Machine-learning estimates for possibly hypothetical materials (not first-principles results).

According to ML-r²SCAN+rVV10, amorphous Ag10Ge19Sb12Se59 (remark: a learned potential made the glass) has a dens. of 5.08 g/cm^3. At the ML-r²SCAN+rVV10 level, non-crystalline aluminum hafnium silicon oxynitride (Hf/(Al+Hf+Si) = 0.07, Si/(Al+Hf+Si) = 0.03, N/(N+O) = 0.22) (remark: a learned potential made the glass) shows a dens. of 3.75 g/cm^3. According to ML-r²SCAN+rVV10, non-crystalline Ge$_{0.9}$Ba$_{0.1}$O$_{1.9}$ (remark: a learned potential made the glass) has a dens. of 4.10 g/cm^3. At the ML-r²SCAN+rVV10 level, amorphous Si39La31Nb30 oxide (remark: a learned potential made the glass) shows a dens. of 4.44 g/cm^3.